Output of a DFT surrogate for known or invented materials (not simulated directly):

## LaSe2 (Aea2)
ML-HSE results
electronic permittivity: 9.8

## LiSn2F9 (P-3c1)
ML-r²SCAN results
electronic permittivity by r2SCAN: 2.15

## Cd3BeTe4 (P-43m)
ML-HSEsol results
electronic permittivity: 7.16

## BeSbO4 (P2/c)
ML-r²SCAN results
electronic permittivity: 4.44

## BaIn2As2 (P21/c)
ML-r²SCAN and r²SCAN+rVV10 results
electronic permittivity: 11.8

## TlBe2(BO3)H2 (R32)
ML-r²SCAN results
electronic permittivity: 3.22

## Ga8SbAs4P3 (P-4m2)
ML-HSE results
electronic permittivity: 10.5

## Ti7Al4Sn2O24 (P63mc)
ML-r²SCAN results
electronic permittivity by r2SCAN: 4.78

## sodium hexachloropalladate(IV) (R-3)
ML-r²SCAN results
electronic permittivity by r2SCAN: 3.84

## BaYLiSe2Te (Cmcm)
ML-HSE results
electronic permittivity: 5.79

## LiAgMgBr4 (Imma)
ML-r²SCAN and r²SCAN+rVV10 results
electronic permittivity: 3.47

## Cs3Rb3Zn2O5 (Cm)
ML-r²SCAN results
electronic permittivity: 3.28

## CsTmSnSe4 (P212121)
ML-HSE results
electronic permittivity: 5.07

## La2Mg3Si3O12 (I41/acd)
ML-HSE results
electronic permittivity: 3.15

## C6H16I2N2O3 (P21)
ML-HSE results
electronic permittivity: 2.76

## La2YAu5O12 (P3)
ML-HSE06, on the structure from r²SCAN results
electronic permittivity in HSE06: 5.14